All results below come from a machine-learned surrogate that estimates what the named method would give; none is a calculation or measurement. Some random noise has been added.

In the surrogate DFT-r2SCAN description of the Fe_i defect where Pb meets SiGe (110) (remark: an idealized interface), the interfacial segregation energy (energy at the preferred interface site, taking the semiconductor interior as zero) is -1.0 eV.
Using surrogate DFT-r2SCAN, we find that the segregation energy (final minus initial energy as the dopant leaves the semiconductor interior for the best interface site) for the V3Si/Si (110) interface with zirconium at an interstitial site (remark: an idealized interface) is -2.3 eV.
The table lists the surrogate DFT-r2SCAN dopant segregation energy (positive if the dopant prefers the semiconductor interior to every interface site) for a substitutional antimony atom at the a-Sc0.9Hf0.1O1.55/Si (001) interface (remark: an idealized interface; a learned potential made the glass) as about -0.3 eV.
The short answer is that the surrogate DFT-r2SCAN bulk-to-interface transfer energy (dopant energy at the best interface site minus that in the semiconductor) for one hafnium atom in an interstitial position placed at the Ru2Si-on-SiGe (110) interface (remark: an idealized interface) is -2.62 eV.
The segregation energy (energy change on moving the dopant from inside the semiconductor to its most stable interface site) that surrogate DFT-r2SCAN assigns to substitutional germanium on the Si site at the Si (001) face beneath a layer of YPt2 (remark: an idealized interface) is 0.1 eV.
The surrogate DFT-r2SCAN value of the interface segregation energy for the Al_Si substitutional defect at the interface of a-Dy0.6Hf0.4O1.7 on SiGe3 (001) (remark: an idealized interface; a learned potential made the glass) is about -0.2 eV.
With surrogate DFT-r2SCAN, the segregation energy (best interface site versus semiconductor bulk, negative values favour pile-up) for silicon on the Ge sublattice at the plane of contact between Cr and Ge (001) (remark: an idealized interface) is -0.43 eV.
Within surrogate DFT-r2SCAN, the interfacial segregation energy (energy at the preferred interface site, taking the semiconductor interior as zero) for a single molybdenum interstitial at an interface site in the Y2In/Si (111) stack (remark: an idealized interface) comes to -1.5 eV.
For reference, the surrogate DFT-r2SCAN segregation energy (final minus initial energy as the dopant leaves the semiconductor interior for the best interface site) for gallium at a site normally held by Si sitting between the MgGa2 (relaxed from COD 1523559) film and the Si (111) surface (remark: an idealized interface) is -0.69 eV.
Question: For a substitutional bismuth atom at the junction of PtGe2 and Si (001) (remark: an idealized interface), what is the interface segregation energy (referenced to the dopant inside the semiconductor, negative if the best interface site attracts it) in surrogate DFT-r2SCAN? Answer: -1.5 eV.
The surrogate DFT-r2SCAN data give the interface segregation energy (referenced to the dopant inside the semiconductor, negative if the best interface site attracts it) for a single silicon atom replacing Ge sitting between the a-SiO2 film and the Ge (001) surface (remark: an idealized interface; a learned potential made the glass) as -1.9 eV.
The table lists the surrogate DFT-r2SCAN dopant segregation energy (best interface site relative to the semiconductor interior, negative if the interface is preferred) for zinc substituting for Si placed at the Mo8P5-on-Si (111) interface (remark: an idealized interface) as -1.5 eV.
Note on a-Y0.9Hf0.1O1.55 on SiGe3 (001) with an interstitial sodium atom at the interface (remark: an idealized interface; a learned potential made the glass): interfacial dopant segregation energy with surrogate DFT-r2SCAN is about -3.3 eV.
Next is a single zirconium interstitial at the interface of NbCr2 on Si (111) (remark: an idealized interface), where surrogate DFT-r2SCAN puts the best-site segregation energy at about -2.45 eV.
The value we adopt for the surrogate DFT-r2SCAN interfacial segregation energy (energy at the preferred interface site, taking the semiconductor interior as zero) of an interface between Mo3Ge and Si (001) containing aluminum occupying one Si site (remark: an idealized interface) is -1.4 eV.
